{"formula": "triclinic Ti9Nb4Pt2C3S12", "sg": "P1, no. 1", "xc": "ML-DFT-r2SCAN", "formation energy [eV/atom]": -1.30}
{"formula": "monoclinic CsTlFe2F8", "sg": "C2/c, no. 15", "xc": "ML-r2SCAN+U+rVV10", "predicted bandgap energy [eV]": 3.02}
{"formula": "hexagonal Sc3Mg3Pt2 (11-21)", "sg": "P-62m, no. 189", "xc": "ML-DFT-r2SCAN", "surface energy γ [J/m²]": 1.16}
{"formula": "orthorhombic CoAsO4", "sg": "Cmmm, no. 65", "xc": "ML-HSE06, on the structure from r2SCAN+U", "high-frequency dielectric constant": 5.08}
{"formula": "tetragonal GeSe", "sg": "I4/m, no. 87", "xc": "ML-r2SCAN+rVV10", "predicted bandgap energy [eV]": 0.85}
{"formula": "tetragonal AlInP2 (100) [zincblende (110)] deposited on hexagonal BeO (0001)B, lattice match 2", "xc": "ML-r2SCAN+rVV10 with HSE06 band edges", "valence-band offset (film minus the substrate) [eV]": 3.87}
{"formula": "rhombohedral LiAgBa2F6", "sg": "R-3, no. 148", "xc": "ML-DFT-r2SCAN", "me* [m_e]": 0.64}
{"formula": "SrLiGd2NbO8", "sg": "P-1", "case": "(001) surface", "xc": "ML-DFT-r2SCAN", "surface energy γ [J/m²]": 0.74}
{"formula": "monoclinic ordered Sn0.8Si0.2O2", "sg": "P21, no. 4", "xc": "ML-r2SCAN+rVV10", "G [GPa]": 102}
{"formula": "orthorhombic ScPd2Al", "sg": "Pnma, no. 62", "xc": "ML-DFT-r2SCAN", "incompressibility [GPa]": 131}
{"formula": "orthorhombic Ba2Sr2Be2H7Cl4F", "sg": "Pmm2, no. 25", "xc": "ML-DFT-r2SCAN", "incompressibility [GPa]": 40.6}
{"formula": "amorphous silicon germanium oxynitride (Si0.87Ge0.13O0.27N1.153)", "xc": "ML-r2SCAN+rVV10", "remark": "a learned potential made the glass", "ρ [g/cm³]": 3.19}